Properties predicted by machine learning for materials that may not exist

Formula, Space group, Functional, Compression modulus [GPa]
Ni3Mn2GeO8, R3m, ML-r2SCAN+U, 183